Rough figures, taken from calculations and perturbed at random

Formula & Symmetry & Case & Functional & Trap level E_t − E_v (0/−1) [eV] \\
\hline
monoclinic ZrO2 & P2_1/c, no. 14 & (V_O + Al_Zr) complex & approximate HSE & 4.62 \\
wurtzite AlN & P6_3mc, no. 186 & (V_N + V_Al) complex & approximate HSE & 2.22 \\